Surrogate-model predictions

[ML-r2SCAN+rVV10] Pm-3m CoGa(110) on Pm-3m PrB6(111): work of separation = 2.1 J/m²
[ML-r2SCAN+rVV10] Fm-3m Cu(100) on Cmcm YGe(010): work of separation = 2.6 J/m²
[ML-r2SCAN+rVV10] film of BaNiO3(10-10) on Ba3P2O8(0001): work of separation = 0.8 J/m²
[ML-r2SCAN+rVV10] film of Co2Si(100) on ThTe(110): work of separation = 3.6 J/m²
[ML-r2SCAN+rVV10] P-6m2 TaN(11-20) on P63/mmc Ru(10-11): work of separation = 4.5 J/m²
[ML-r2SCAN+rVV10] film of MoB(001) on SrGa4(112): work of separation = 2.6 J/m²
[ML-r2SCAN+rVV10] film of Nb3Sn(111) on PrCd(100): work of separation = 2.7 J/m²
[ML-r2SCAN+rVV10] film of Nb2Se(001) on Ta2Se(001): work of separation = 0.7 J/m²
[ML-r2SCAN+rVV10] film of Ta2C(10-10) on TlBiS2(10-11) (remark: this method failed a lab check: work of separation): work of separation = 2.8 J/m²
[ML-r2SCAN+rVV10] film of Cu(111) on MoSi2(110): work of separation = 3.6 J/m²
[ML-r2SCAN+rVV10] La(111) on Ta-ended TaN(10−11) (tungsten carbide structure) (remark: this method has passed no lab check, and failed one on pairs that react): work of separation = 2.9 J/m²
[ML-r2SCAN+rVV10] film of NbGe2(10-10) on BiSe2(100) (remark: this method failed a lab check: work of separation): work of separation = 1.8 J/m²